Rough figures, taken from calculations and perturbed at random

Formula  Space group  System  Theory  Remark  Result
rhombohedral AlLaO3  -  vacancy-assisted diffusion of substitutional nitrogen on oxygen sites, 1+ charge state  approximate DFT (r2SCAN)  -  migration barrier (in all three dimensions) 1.71 eV
SiO2  P3221  Fe migration by the interstitial mechanism, α-quartz, charge +1, unpaired electrons: 3  approximate DFT (r2SCAN)  -  migration barrier (along [0 0 1]) 0.08 eV
BeO  P63mc  Cu migration by the interstitial mechanism, wurtzite, charge +1  approximate DFT (r2SCAN)  -  migration barrier (within the (0 0 1) plane) 0.43 eV
zinc blende BN  -  Fe_i migration, neutral charge state, unpaired electrons: 2  approximate hybrid DFT (HSE06)  -  migration barrier (in all three dimensions) 1.36 eV
zinc blende ZnTe  -  Ti_i migration, 1+ charge state, unpaired electrons: 3  approximate DFT (r2SCAN)  -  migration barrier (in all three dimensions) 1.7 eV
ordered zinc blende GaInAs2  -  Pt_i migration, neutral charge state  approximate DFT (r2SCAN)  -  migration barrier (in all three dimensions) 0.57 eV
rutile SnO2  -  La_i migration, 3+ charge state  approximate DFT (r2SCAN)  The lowest form's or the saddle's largest moves, in the smaller cell and then in HSE06, add up to over 0.8 Å, so HSE06's value is less sure  migration barrier (in all three dimensions) 2.45 eV
α-quartz GeO2  -  Ti_i migration, 2+ charge state  approximate DFT (r2SCAN)  At the highest saddle the closed shell isn't the lowest electronic state  migration barrier (in all three dimensions) 2.44 eV
SiGe  F-43m  P migration by the interstitial mechanism, ordered zinc-blende, charge +1  approximate hybrid DFT (HSE06)  -  migration barrier (in all three dimensions) 0.27 eV
bixbyite Sc2O3  -  Al_i migration, 3+ charge state  approximate DFT (r2SCAN)  -  migration barrier (in all three dimensions) 1.23 eV
wurtzite AlN  -  vacancy-assisted diffusion of substitutional hafnium on aluminum sites, 2- charge state  approximate DFT (r2SCAN)  -  migration barrier (in all three dimensions) 3.07 eV
fluorite-type CaF2  -  Hf_i migration, 4+ charge state  approximate DFT (r2SCAN)  3 of the search's elastic bands or relaxations gave no result, which could hide a lower path; In r2SCAN a form with the displaced host atom further from the guest, or the host further rearranged, lies up to 0.7 eV below the lowest compact form; The r2SCAN search in 324 sites also met a path whose top is at only about 2.3 eV  migration barrier (in all three dimensions) 2.77 eV
3C-SiC  -  Ti_i migration, 4+ charge state  approximate hybrid DFT (HSE06)  -  migration barrier (in all three dimensions) 3.72 eV
zinc blende GaAs  -  B_i migration, 1+ charge state  approximate DFT (r2SCAN)  -  migration barrier (in all three dimensions) 0.85 eV
rock salt TiN  -  He_i migration  approximate DFT (r2SCAN)  -  migration barrier (in all three dimensions) 0.88 eV
zinc blende GaSb  -  Cr_i migration, 1+ charge state, unpaired electrons: 5  approximate hybrid DFT (HSE06)  -  migration barrier (in all three dimensions) 0.93 eV